The ML-estimated lattice constant c of tetragonal Dy6MgAl7Fe2Ge4 (P4/mbm) at room temperature is 0.4391 nm.